Task: estimate the ML-DFT-r2SCAN result for ordered NaAl₀.₈₇₅In₀.₁₂₅Te₂ [P2₁/c].
Answer: hole effective mass mh* 1.66 mₑ

Q: What does ML-r2SCAN+rVV10 give for Se₁₅H₇ClO₂ [P1̄]?
A: The hole effective mass mh* is 3.16 mₑ.

Q: What does ML-DFT-r2SCAN give for Li4HfGeO6 [C2]?
A: The hole effective mass mh* is 2.55 mₑ.

Task: estimate the ML-r2SCAN+rVV10 result for TlFeBrCl [R3m].
Answer: hole effective mass mh* 4.4 mₑ